Estimated by a model fitted to DFT

The nearest-neighbour pair of Lu on the Hf sublattice and one Cu atom in an interstitial position in Hf0.5Zr0.5O2 in hafnia's polar orthorhombic form, with Hf and Zr in alternate (001) planes was studied in ML-HSE06, where its fixed-charge binding energy for Lu_Hf(-1) + Cu_i(+2) → Lu_Hf–Cu_i(+1) equals 0.45 eV.
Within ML-predicted HSE06, N at a site normally held by C immediately neighbouring a single Pd atom replacing C in 4H-SiC is found to have a pair binding energy at total charge +1 of 0.33 eV.
Si migration by the interstitial mechanism in GaN (P63mc) (wurtzite, charge 0) was studied in ML-predicted r2SCAN, where its migration enthalpy equals 1.12 eV.
Within ML-predicted HSE06, Mg on Sn's site next to interstitial Cu in rutile SnO2 is found to have a pair binding energy for a Fermi level at the valence band's top of 1.07 eV.
Within ML-HSE06, a complex of interstitial Al and a Cu interstitial in zinc-blende AlAs is found to have a neutral binding energy of 1.46 eV.
Substitutional C on the N site adjacent to a single N interstitial in wurtzite AlN was studied in estimated HSE06 (remark: shallow levels aren't counted), where its transition level above valence band (0/-1) equals 3.58 eV.
Within surrogate HSE06, a complex of substitutional barium on the silicon sublattice and a fluorine atom at an interstitial site in α-quartz SiO2 (remark: shallow levels aren't counted) is found to have a distance of the +1/0 level below the conduction band of 6.06 eV.
Within surrogate HSE06, an In atom occupying a Sc site next to Se replacing an O atom in cubic Sc2O3 (Ia-3) is found to have a binding energy with pair and constituents neutral of 0.39 eV.
Within ML-estimated HSE06, the O monovacancy with the Sn_Ge substitutional defect as its nearest neighbour in rutile GeO2 (P42/mnm) (remark: shallow levels aren't counted) is found to have a thermodynamic +2/0 level above the valence band of 2.17 eV.
Within estimated HSE06, a carbon atom occupying an oxygen site paired with nitrogen in place of one oxygen atom in ceria (CeO2) is found to have a binding energy for C_O(+6) + N_O(+2) → C_O–N_O(+8) of -0.43 eV.
The nearest-neighbour configuration of Fe at a site normally held by Ga and Be on the Ga sublattice in In0.5Ga0.5As, with In and Ga in alternate (001) planes (the real alloy is mostly random) was studied in ML-HSE06, where its association energy for Be_Ga(-1) + Fe_Ga(0) → Be_Ga–Fe_Ga(-1) equals 0.02 eV.
Within estimated HSE06, a complex of substitutional Re on the Al sublattice and substitutional Sb on the Al sublattice in α-Al2O3 (R-3c) (remark: shallow levels aren't counted) is found to have a 0/-1 thermodynamic level (from VBM) of 6.32 eV.
Within ML-HSE06, a complex of an In atom occupying a Be site and Sc at a Be site in wurtzite BeO (remark: shallow levels aren't counted) is found to have a 0/-1 level relative to the VBM of 8.06 eV.
Within surrogate HSE06, a nearest-neighbor pair of P in place of one Hf atom and As in place of one O atom in monoclinic HfO2 is found to have a binding energy of the pair in charge state +4 of 1.88 eV.
Within ML-HSE06, N substituting for O beside B substituting for In in bixbyite In2O3 (Ia-3) (remark: shallow levels aren't counted) is found to have a location of ε(+5/+4) above the valence band edge of 0.6 eV.
Be on Ga's site next to interstitial Cu in β-Ga2O3 was studied in ML-predicted HSE06 (remark: shallow levels aren't counted), where its transition level below conduction band (+1/0) equals 1.64 eV.
Phosphorus at an oxygen site next to interstitial hydrogen in monoclinic ZrO2 (P21/c) was studied in ML-HSE06 (remark: shallow levels aren't counted), where its transition level above valence band (0/-2) equals 4.44 eV.
Pd in interstitial configuration [0] in YOF (rhombohedral) was studied in estimated r2SCAN, where its migration barrier equals 1.39 eV.
The nearest-neighbour configuration of interstitial Fe and a vacancy on the Mo sublattice in 2H-MoS2 (P63/mmc) was studied in ML-estimated HSE06, where its binding energy at E_F = mid-gap equals 2.63 eV.
A nearest-neighbor pair of substitutional tellurium on the germanium sublattice and arsenic at a germanium site in germanium was studied in ML-HSE06 (remark: shallow levels aren't counted), where its (+2/+1) level measured from the valence band maximum equals 0.21 eV.
The Ca_B substitutional defect and the C_i defect side by side in bulk hexagonal BN was studied in ML-HSE06, where its complex binding energy with E_F at mid-gap equals 1.95 eV.
Within estimated HSE06, Y occupying one Ga site in the first coordination shell of a single Na atom replacing In in InGaZnO4 (P2/m) (an ordered alloy) is found to have a binding energy of the complex formed via Na_In(+1) + Y_Ga(0) → Na_In–Y_Ga(+1) of 0.35 eV.
Within ML-estimated HSE06, interstitial F paired with Cr at an interstitial site at nearest-neighbour distance in c-Si is found to have a binding energy associated with Cr_i(+1) + F_i(+1) → Cr_i–F_i(+2) of -0.07 eV.
Mo at a site normally held by Ga paired with the Si-on-As substitution at nearest-neighbour distance in zinc-blende GaAs (F-43m) was studied in ML-predicted HSE06 (remark: shallow levels aren't counted), where its thermodynamic charge transition level (0/-1) from the valence band equals 1.14 eV.